These calculated values have been blurred a little, so none is exact

Sc2O3, As atom at an interstitial site [-1], bixbyite / approximate HSE06 / kinetic barrier to long-range diffusion (in all three dimensions): 1.17 eV
tungstenite (WS2) in P63/mmc, C on S's site next to O on S's site / approximate HSE06 (remark: C_S–O_S(0) has its parts in two layers; C_S–O_S(-1) has its parts in two layers) / transition level above valence band (0/-1): 0.87 eV
β-Ga2O3, Li_Ga-Ti_Ga complex / approximate HSE06 / binding energy (positive if they attract) (between neutral defects): 2.71 eV
wurtzite BeO, complex of a missing Be atom and a Be vacancy / approximate HSE06 (remark: v_Be–v_Be(+2) can rearrange into a lower defect; v_Be–v_Be can rearrange into a lower defect) / pair binding energy at total charge +2: -0.6 eV
rutile TiO2, fluorine in place of one oxygen atom next to a vacancy on the oxygen site / approximate HSE06 (remark: sensitive to the host's soft mode; F_O–v_O(+3) may not be converged) / transition level above valence band (+3/+1): 3.11 eV
bixbyite In2O3 in Ia-3, Si-on-In substitution adjacent to a vacancy on the O sublattice / approximate HSE06 / binding energy for Si_In(+1) + v_O(+2) → Si_In–v_O(+3): 0.15 eV
quartz-type GeO2, one P atom in place of a host Ge atom immediately neighbouring an empty O lattice site / approximate HSE06 (remark: P_Ge–v_O(0) is lower with its parts further apart) / +1/0 level relative to the VBM: 4.83 eV
InP in F-43m, migration of interstitial B, zinc-blende, charge +1 / approximate r2SCAN / migration enthalpy (in all three dimensions): 0.67 eV
HfZrO4 in Pc, interstitial S [+2], ordered ferroelectric / approximate r2SCAN / migration barrier (along [1 0 0]): 1.32 eV
wurtzite AlN, nearest-neighbour pair of Sc occupying one Al site and Li at a site normally held by Al / approximate HSE06 / binding energy (positive if they attract) (Li_Al(-2) + Sc_Al(0) → Li_Al–Sc_Al(-2)): 0.27 eV
α-Al2O3, nearest-neighbour configuration of the H interstitial and one La atom in place of a host Al atom / approximate HSE06 / neutral-state association energy: -0.2 eV
cuprite Cu2O, nearest-neighbour pair of Cl substituting for O and Zn on the Cu sublattice / approximate HSE06 / energy of the +1/0 transition above the valence band top: 0.34 eV
monoclinic HfO2, W occupying one Hf site directly beside substitutional C on the O site / approximate HSE06 (remark: some electrons of C_O–W_Hf(-4) may be the host's own; C_O–W_Hf can rearrange into a lower defect; some electrons of W_Hf(-3) may be the host's own) / pair binding energy for a Fermi level at the conduction band's bottom: -0.03 eV
Au in Fm-3m, Ti_Au-V_Au pair, fcc / approximate r2SCAN / rate-limiting migration barrier (in all three dimensions): 1.15 eV
GaP in F-43m, interstitial Ag diffusion, zinc-blende, charge +1 / approximate r2SCAN / hopping barrier for long-range diffusion (in all three dimensions): 0.44 eV
wurtzite GaN in P63mc, complex of F on the N sublattice and a single Ge atom replacing Ga at nearest-neighbour separation / approximate HSE06 / binding energy of the pair in charge state +1: 0.88 eV
A-type La2O3, Al_La-Hf_La complex / approximate HSE06 (remark: the host may rearrange around Al_La–Hf_La(+2)) / thermodynamic +2/+1 level above the valence band: 0.63 eV
zircon-type HfSiO4, silicon replacing a hafnium atom next to a vacant hafnium site / approximate HSE06 (remark: Si_Hf–v_Hf(-4) may not be converged; v_Hf(-4) may not be converged) / defect-pair binding energy for Si_Hf(0) + v_Hf(-4) → Si_Hf–v_Hf(-4): 3.37 eV
ZnSe, -1 state of F on interstitial sites, zinc-blende / approximate r2SCAN / energy barrier for diffusion (excluding formation) (in all three dimensions): 1.18 eV
silicon, interstitial H next to interstitial H / approximate HSE06 / neutral complex dissociation energy: 2.5 eV
zinc-blende GaAs, vacancy on the Ga sublattice as a nearest neighbour of Si at a site normally held by As / approximate HSE06 (remark: Si_As–v_Ga(0) can rearrange into a lower defect; Si_As–v_Ga can rearrange into a lower defect) / transition level for 0/-2 relative to the VBM: 0 eV
TiN, vacancy-assisted W on Ti sites (with V_Ti), rock-salt / approximate r2SCAN / energy barrier for diffusion (excluding formation) (in all three dimensions): 4.11 eV
CaF2 in Fm-3m, +3 state of diffusing As interstitials, fluorite-type / approximate r2SCAN (remark: 3 of the search's elastic bands or relaxations gave no result, which could hide a lower path; r2SCAN's barrier changed by -0.37 eV from the smaller supercell to the larger, so it may not be converged in the cell's size; The lowest form's or the saddle's largest moves, in the smaller cell and then in HSE06, add up to over 0.8 Å, so HSE06's value is less sure) / migration energy (in all three dimensions): 2.76 eV
monoclinic ZrO2 in P21/c, nearest-neighbor pair of N substituting for O and C in place of one O atom / approximate HSE06 (remark: a level of C_O–N_O may be missing) / ε(+1/-3) − E_V: 3.13 eV